Surrogate-model predictions

estimated HSE06 predicts that Ta occupying one In site and a single Ca atom replacing In on neighbouring sites in bixbyite In2O3 in Ia-3 has a reaction energy gain for Ca_In(0) + Ta_In(+2) → Ca_In–Ta_In(+2) of 0.42 eV. estimated HSE06 gives the Sb_C-C_i pair in 4H-SiC a binding energy (positive if they attract) (Sb_C(+1) + C_i(+2) → Sb_C–C_i(+3)) of -0.47 eV. ML-predicted HSE06 predicts that N_i in charge state -2 in zinc-blende CdTe has a migration barrier of 1.14 eV. ML-predicted HSE06 hybrid DFT predicts that a substitutional germanium impurity at the aluminum site paired with a vanadium interstitial in alpha-Al2O3 in R-3c (remark: shallow levels aren't counted) has a trap level E_t − E_v (+2/+1) of 4.52 eV. ML-estimated HSE06 gives a nearest-neighbor pair of a F interstitial and substitutional C on the N sublattice in wurtzite GaN a binding energy when E_F lies at the conduction band's bottom of -0.46 eV. estimated r2SCAN predicts that the -3 state of N on interstitial sites in rutile SnO2 has a migration barrier of 1.45 eV. ML-HSE06 gives Zr occupying one B site as a nearest neighbour of C at a site normally held by B in cubic BN (remark: shallow levels aren't counted) a +1/0 thermodynamic level (from VBM) of 4.02 eV. surrogate HSE06 predicts that a complex of a B atom occupying an Al site and O on the N site in wurtzite AlN has a pair binding energy (B_Al(0) + O_N(+1) → B_Al–O_N(+1)) of 0.73 eV. ML-estimated r2SCAN gives interstitially diffusing C with charge 0 in HfO2 in Pca21 (polar orthorhombic) an energy barrier for diffusion (excluding formation) of 1.43 eV. estimated HSE06 predicts that the Be_Hf-Fe_Zr pair in Hf0.5Zr0.5O2 in hafnia's polar orthorhombic form, with Hf and Zr in alternate (001) planes has an energy lowering upon pairing, Be_Hf(-2) + Fe_Zr(-2) → Be_Hf–Fe_Zr(-4) of -0.3 eV. ML-predicted HSE06 gives a nearest-neighbor pair of S at an O site and Lu at a Si site in α-quartz SiO2 in P3221 a defect-pair binding energy for Lu_Si(+1) + S_O(+2) → Lu_Si–S_O(+3) of 4.42 eV. ML-predicted HSE06 predicts that a single La atom replacing Ga next to the K_In substitutional defect in InGaZnO4 in P2/m (an ordered alloy) has a complex binding energy for total charge 0 of 0.4 eV. ML-predicted HSE06 predicts that Sn at a site normally held by Mg next to Se at a site normally held by O in MgO in Fm-3m has a charge-conserving binding energy for Se_O(0) + Sn_Mg(0) → Se_O–Sn_Mg(0) of 0.45 eV. ML-HSE06 gives Al on the Ga site paired with an extra, interstitial F atom in cubic GaAs (remark: shallow levels aren't counted) a thermodynamic +1/-1 level above the valence band of 0.22 eV. estimated r2SCAN gives Hf_int^+1 in zinc-blende GaSb a rate-limiting migration barrier of 1.72 eV. surrogate HSE06 predicts that the Ga_Si-P_Si complex in silicon has a binding energy (positive if they attract) (Fermi level at mid-gap) of 0.78 eV. surrogate HSE06 predicts that a complex of an interstitial Cu atom and an empty Ga lattice site at nearest-neighbour separation in β-Ga2O3 in C2/m has a binding energy when E_F lies at the host's own trapped hole's level of 0.89 eV. ML-predicted HSE06 predicts that Bi on C's site next to interstitial Fe in C in Fd-3m has a Fermi-level-dependent binding energy at the conduction band's bottom of 1.4 eV. surrogate HSE06 gives interstitial Ni and Ba occupying one Zr site side by side in monoclinic ZrO2 in P21/c (remark: shallow levels aren't counted) an energy of the +2/+1 transition above the valence band top of 1.11 eV. estimated HSE06 gives the nearest-neighbour configuration of Mn at an interstitial site and Te on the Ge sublattice in diamond-cubic Ge in Fd-3m (remark: shallow levels aren't counted) a transition level below conduction band (+2/+1) of 0.32 eV. ML-HSE06 hybrid DFT gives a phosphorus substitutional on calcium paired with interstitial vanadium in CaF$_2$ in Fm$\bar{3}$m, No. 225 (remark: shallow levels aren't counted) a trap level E$_t$ − E$_v$ (−/2−) of 7.58 eV. ML-predicted HSE06 predicts that Al on the Ge site next to a Ni atom occupying a Si site in zinc-blende SiGe in F-43m (an ordered alloy) has an energy released by the reaction Al_Ge(-1) + Ni_Si(+1) → Al_Ge–Ni_Si(0) of 0.64 eV. surrogate HSE06 gives the Ti_Y substitutional defect and one Ca atom in place of a host Y atom side by side in bixbyite Y2O3 (remark: shallow levels aren't counted) a -1/-2 ionization level above the VBM of 5.27 eV.